## Sr(BF4)2 (space group P212121), at 300 K
ML-r2SCAN meta-GGA results
isotopically pure lattice thermal conductivity: 0.86 W/(m K)

## orthorhombic Zn3Se2S (100) (space group Cmc2_1, #36)
ML-r2SCAN meta-GGA results
ionization energy: 6.23 eV